Throughout this document, values are a machine-learned model's estimates of what the named functional would produce, not calculations or measurements. Some random noise has been added.

The estimated r2SCAN value of the impurity-modified work of separation for In(101) deposited over B at a coverage of 0.85 ML on δ-MoN-type MoN(0001) (remark: not checked against measurements) is about 0.42 J/m².
Checked the estimated r2SCAN+rVV10 work of separation after relaxation for Re(0001) deposited over Cl at 0.44 monolayer coverage on CrB-type VB(111) (remark: this method has passed no lab check, and failed one on pairs that react) and got 0.7 J/m2.
Going by estimated r2SCAN, the segregation energy (negative when the best interface site is more stable than a site inside the semiconductor) for the Zr_i defect at the plane of contact between Ta2C and Si(001) (remark: an idealized interface) should be -2.34 eV.
Estimated HSE06 puts the pair stabilization energy (energy saved by combining two neutral defects into a neutral complex) for an extra Au atom between lattice sites and the Zr_i defect on neighbouring sites in germanium at about 1.7 eV.
Using estimated r2SCAN, we find that the dopant segregation energy (best interface site relative to the semiconductor interior, negative if the interface is preferred) for the Lu (hcp)/Si(001) interface with the Fe_i defect (remark: an idealized interface) is -2.1 eV.
In this work, the pairwise binding energy for Sc at a site normally held by W next to an added Cu atom on top of the layer in monolayer WS2 (remark: all defects neutral) at the estimated HSE06 level is 2.6 eV.
